Task: estimate the ML-G0W0 with spin-orbit coupling result for Cd2ZnTe2O (space group Cmc2_1, No. 36).
Answer: estimated band gap 1.2 eV

Q: What does ML-r²SCAN+rVV10 give for a Cu(111) contact to 1L-WSe2?
A: The unrelaxed work of separation is 0.8 J/m².

Q: What does ML-r²SCAN give for Sr12Ca8Pd5O30 (space group R-3c) (remark: without LO-TO splitting)?
A: The highest zone-center phonon frequency is 618 cm⁻¹.

Task: estimate the ML-r²SCAN+rVV10 with HSE06 band edges result for monolayer GaS on RhTe2 (remark: this method failed a lab check).
Answer: electron barrier 1.3 eV

Task: estimate the ML-r²SCAN result for a dilute Pt dopant in vanadium (space group P6_3/mmc, No. 194).
Answer: heat of solution from its element -2.0 eV

Task: estimate the ML-r²SCAN result for Fe-B-Co-Nb glass (20 at.% B, 10 at.% Co and 4 at.% Nb, balance Fe) (remark: a learned potential made the glass).
Answer: density 7.6 g/cm³

Q: What does ML-r²SCAN+rVV10 with HSE06 band edges give for trigonal Pr2O3(0001) on top of cubic IrP3(100) (remark: 4f levels left out)?
A: The valence offset (film less substrate) is -3.0 eV.

Task: estimate the ML-r²SCAN result for the Zr3Ga2/BP(001) interface.
Answer: interface energy 0.6 J/m²

Task: estimate the ML model of a dielectric-dependent hybrid + spin-orbit coupling result for YInO3/BaxPb1−xSnO3 (x = 0.5), pseudomorphic on Sr0.5Pb0.5HfO3(001) (remark: this method failed a lab check).
Answer: hole barrier from the first layer into the second 0.2 eV

Task: estimate the ML-r²SCAN+U result for BaIn3Fe3TiO12 (space group R3, No. 146).
Answer: hole mass 4 m_e

Task: estimate the ML-r²SCAN with HSE06 band edges result for the VRh3/3C-SiC(100) interface (remark: this method failed a lab check).
Answer: electron barrier 0.8 eV

Task: estimate the ML-HSE result for Mg3MnZn3Bi3O13 (space group Pmma, No. 51).
Answer: estimated band gap 1.8 eV

Q: What does ML-r²SCAN+D3 give for amorphous Te-Si (11 at.% Si, balance Te) (remark: a learned potential made the glass)?
A: The estimated gap without tail states is 1.0 eV.

Task: estimate the ML-r²SCAN result for the Bi_Y–Y_Bi double antisite in Y5Bi3 (space group Pnma, No. 62) (charge: 0).
Answer: energy to exchange two nearby atoms 3.5 eV

Task: estimate the ML-HSE result for YInSeS2 (space group Pnma, No. 62).
Answer: estimated band gap 2.2 eV

Task: estimate the ML-r²SCAN result for the (221) surface of Sc2GaSi2 (space group P4/mbm).
Answer: surface energy 1.2 J/m²

Task: estimate the ML-r²SCAN result for Fe6GeSi2 (space group P-62m, No. 189).
Answer: plasma frequency 3.6 eV

Q: What does ML-HSE give for FrRb2F3 (space group Immm, No. 71)?
A: The electronic permittivity is 2.1.

Task: estimate the ML-r²SCAN+D4 result for PbCd2S3 (space group P-3m1, No. 164).
Answer: shear modulus 31 GPa

Task: estimate the ML-r²SCAN+rVV10 result for Y3ScO6 (space group R-3, No. 148).
Answer: estimated band gap 5.1 eV

Task: estimate the ML-DD-RSH-CAM result for Al on Mg's site in MgPdPt2O6 (space group Cmmm) (remark: further charges may be stable).
Answer: transition level above valence band (+1/0) 2.2 eV

Q: What does ML-r²SCAN give for KLaMgTeO6 (space group P-4m2, No. 115)?
A: The electronic permittivity is 3.7.

Q: What does ML-r²SCAN with HSE06 band edges give for the S(Si) defect in silicon (space group Fd-3m, No. 227) (in the growth environment that most promotes this defect) (remark: further charges may be stable)?
A: The formation energy with Fermi level in mid gap is 2.4 eV.

Task: estimate the ML-r²SCAN result for Sr2ZrSiO6 (space group R-3m).
Answer: mean electron effective mass 1.0 electron masses

Q: What does ML-HSE give for amorphous Ge-As-Se-S (30 at.% As, 28 at.% Se and 11 at.% S, balance Ge) (remark: a learned potential made the glass)?
A: The estimated gap without tail states is 1.8 eV.

Q: What does ML-r²SCAN give for W2MoReC4 (space group Amm2)?
A: The formation energy is -0.1 eV per atom.

Q: What does ML-r²SCAN give for RhIr5Al6 (space group Cmmm, No. 65)?
A: The bulk modulus is 250 GPa.

Task: estimate the ML-r²SCAN+rVV10 result for amorphous Si-doped HfO2 (19 cation % Si) (remark: a learned potential made the glass).
Answer: density 8.1 g/cm³

Q: What does ML-HSE give for Sr2LaMo3RuO15 (space group C2/m, No. 12)?
A: The estimated band gap is 2.8 eV.

Q: What does ML-r²SCAN with HSE06 band edges give for Zr on Y's site in Y5GaS9 (space group P-1) (in the growth that favours it most) (remark: further charges may be stable)?
A: The formation energy with Fermi level in mid gap is 0.0 eV.

Task: estimate the ML-r²SCAN result for the (111) Fr5PuO6 surface (space group C2/m, No. 12).
Answer: ionization potential 2.9 eV

Q: What does ML-r²SCAN give for NbIr6Pd6 (space group Immm, No. 71)?
A: The formation energy is -0.1 eV per atom.